Neural-network predictions for real and hypothetical materials (not simulated directly).

formula; symmetry; method; formation energy [eV per atom]
TmV5Al12; Pmmm; ML-r²SCAN; -0.35